Learned estimates of DFT results for known or invented materials (not calculations):

ML-r²SCAN gives Fe53Zr24B23 glass (remark: a learned potential made the glass; the modulus is about 15% above a fully relaxed glass's) a Young's modulus of elasticity of 140 GPa.
ML-r2SCAN with HSE06 band edges predicts that the O self-interstitial (O_i) in Na8O6Pb in No. 148 (remark: further charges may be stable) has a transition level ε(0/1+) measured from the VBM of 1.05 eV.
ML-r2SCAN+rVV10 with HSE06 band edges gives α-cristobalite-structured SiO2(001) with a NiAl(110) overlayer a φ_Bn of 3.21 eV.
ML-r²SCAN gives Sc10C3Sn4 in I4/mmm a free-carrier plasma frequency of 2.16 eV.
ML-r2SCAN+rVV10 gives a two-layer Au2S slab (remark: this method failed a lab check) an ideal work of separation of 0.357 J/m^2.
ML-HSE gives the MnS4Zn3(100) surface in No. 115 (from the bulk band edges) an ionization potential (IP) of 6.70 eV.
ML-r²SCAN gives B4Ca2Ru5 in No. 69 an estimated energy band gap of 0.00 eV.
ML-r²SCAN gives Al2La4MgY in No. 166 a rigidity modulus of 24.3 GPa.
ML-r²SCAN predicts that Al4Rb2SnTe8 in No. 5 (temperature: 300) has a direction-averaged phonon thermal conductivity of the isotopically pure crystal at room temperature from the Boltzmann transport equation with r2SCAN of 0.38 W/m·K.
ML-r²SCAN predicts that a dilute La solute in Sn in P6/mmm has a heat of solution ΔH_sol from the pure element of -1.38 eV.
ML-r2SCAN+rVV10 gives AlF3(11−20) with a CuZn(110) overlayer (remark: this method failed a lab check) a work of separation W_sep of 0.26 J/m^2.
ML-r2SCAN+U gives CaFeMoO4 in No. 26 a formation enthalpy of -2.30 eV atom⁻¹.
ML-r2SCAN+rVV10 with HSE06 band edges gives Ni3P(100)/CaHCl(001) (remark: this method failed a lab check) a φ_Bn of 1.91 eV.
ML-r²SCAN predicts that BiCs2F6Li in No. 225 (remark: without LO-TO splitting) has a highest-frequency Γ mode without LO–TO splitting of 435 cm-1.
ML-r²SCAN predicts that C2TiY2 in No. 59 has a formation enthalpy of -0.55 eV atom⁻¹.
ML-r2SCAN+rVV10 predicts that Ba2MgTe3 in No. 63 has a hole effective mass m_p* of 0.79 m_0.